Surrogate-model predictions

At the estimated r2SCAN+rVV10 level, Ce(111) on SiO2(001) (α-cristobalite structure) (remark: this method failed a lab check: a work of adhesion's change between two substrates) shows a work of separation of 2.83 J/m².
According to estimated r2SCAN+rVV10, FeNi(101) [P4/mmm] on chromium dioxide (110) [P4_2/mnm] has a work of separation of 1.92 J/m².
According to estimated r2SCAN+rVV10, zirconium monosilicide (001) [Cmcm] on Sr2GeSe4(010) [Ama2] (remark: this method failed a lab check: work of separation) has a work of separation of 0.92 J/m².
According to estimated r2SCAN+rVV10, molybdenum disilicide (001) [I4/mmm] on ZrRu(111) [Pm-3m] has a work of separation of 4.83 J/m².
According to estimated r2SCAN+rVV10, Fm-3m Ni(100) on I-42d CuInTe2(110) (remark: this method failed a lab check: work of separation) has a work of separation of 1.98 J/m².
According to estimated r2SCAN+rVV10, HfRu(100) [Pm-3m] on barium orthovanadate (01-12) [R-3m] (remark: this method failed a lab check: work of separation) has a work of separation of 1.33 J/m².
According to estimated r2SCAN+rVV10, gold(111) [Fm-3m] on yttrium platinum antimonide (110) [F-43m] (remark: this method failed a lab check: work of separation) has a work of separation of 2.1 J/m².
At the estimated r2SCAN+rVV10 level, Nb5Ge3(110) [I4/mcm] on LaMg3(110) [Fm-3m] shows a work of separation of 2.62 J/m².
At the estimated r2SCAN+rVV10 level, I4mm Pb2ZrTiO6(110) [perovskite (100)] on Pm-3m SrTiO3(110) shows a work of separation of 1.24 J/m².
According to estimated r2SCAN+rVV10, gold(100) [Fm-3m] on AlInP2(100) [P-4m2] [zincblende (110)] (remark: this method failed a lab check: work of separation) has a work of separation of 1.69 J/m².
At the estimated r2SCAN+rVV10 level, tantalum diboride (10-11) [P6/mmm] on FeNi3(110) [Pm-3m] shows a work of separation of 3.81 J/m².
At the estimated r2SCAN+rVV10 level, potassium niobate (010) [Amm2] on aluminum fluoride (10-14) [R-3c] shows a work of separation of 1.43 J/m².
According to estimated r2SCAN+rVV10, Al3Sc(111) on SrO(001) (rock salt structure) (remark: this method failed a lab check: a work of adhesion's change between two substrates) has a work of separation of 0.79 J/m².
At the estimated r2SCAN+rVV10 level, PtIn2(111) [Fm-3m] on LaRu2(100) [Fd-3m] shows a work of separation of 2.35 J/m².
According to estimated r2SCAN+rVV10, SrAu2O4(100) [I4_1/a] on 4H silicon carbide (10-10) has a work of separation of 4.27 J/m².
At the estimated r2SCAN+rVV10 level, PtTe(0001) [R-3m] on niobium diselenide (0001) [P6_3/mmc] shows a work of separation of 0.44 J/m².
According to estimated r2SCAN+rVV10, CsAgO(101) [I4/m] on ScAlN2(100) [Pmc2_1] [wurtzite (11-20)] has a work of separation of 1.16 J/m².
According to estimated r2SCAN+rVV10, antimony(0001) [R-3m] on Cr5B3(112) [I4/mcm] has a work of separation of 2.22 J/m².
According to estimated r2SCAN+rVV10, zirconium digermanide (010) [Cmcm] on Y2BiO2(103) [I4/mmm] has a work of separation of 1.71 J/m².
At the estimated r2SCAN+rVV10 level, platinum monogermanide (001) [Pnma] on gallium phosphide (100) [F-43m] (remark: this method failed a lab check: work of separation) shows a work of separation of 1.5 J/m².
At the estimated r2SCAN+rVV10 level, scandium monosilicide (010) [Cmcm] on PtSn(10-11) [P6_3/mmc] shows a work of separation of 2.95 J/m².
According to estimated r2SCAN+rVV10, gallium(111) [Cmce] on Cu2SnTe3(010) [Imm2] has a work of separation of 0.86 J/m².
According to estimated r2SCAN+rVV10, Im-3m Nb(110) on P4/nmm HfSiS(001) has a work of separation of 2.28 J/m².
According to estimated r2SCAN+rVV10, ruthenium dioxide (100) [P4_2/mnm] on bismuth ferrite (11-20) [R3c] (remark: this method failed a lab check: work of separation) has a work of separation of 2.58 J/m².
According to estimated r2SCAN+rVV10, cobalt(10-10) [P6_3/mmc] on Ta2AlC(0001) [P6_3/mmc] has a work of separation of 4.99 J/m².
According to estimated r2SCAN+rVV10, Cu3Au(100) [Pm-3m] on tantalum(110) [Im-3m] has a work of separation of 4.17 J/m².
According to estimated r2SCAN+rVV10, cuprous oxide (111) [Pn-3m] on CsS(010) [Immm] has a work of separation of 0.86 J/m².
According to estimated r2SCAN+rVV10, chromium monoboride (111) [Cmcm] on nickel disilicide (111) [Fm-3m] has a work of separation of 2.95 J/m².
According to estimated r2SCAN+rVV10, MgAu(110) [Pm-3m] on pentavanadium trisilicide (100) [I4/mcm] has a work of separation of 2.73 J/m².
According to estimated r2SCAN+rVV10, Pnma YAlO3(001) on Fm-3m ZrO2(110) has a work of separation of 2.19 J/m².
At the estimated r2SCAN+rVV10 level, protactinium nitride (100) [Fm-3m] on lithium zinc nitride (110) [F-43m] (remark: this method failed a lab check: work of separation) shows a work of separation of 2.53 J/m².
At the estimated r2SCAN+rVV10 level, CuAu(110) [P4/mmm] on RuGa2(111) [Fddd] (remark: this method failed a lab check: work of separation) shows a work of separation of 2.56 J/m².